Surrogate-model predictions

Au (111) (Fm-3m) with a ScS (100) (Fm-3m) overlayer was studied in estimated r2SCAN+rVV10, where its work of separation equals 1.85 J/m².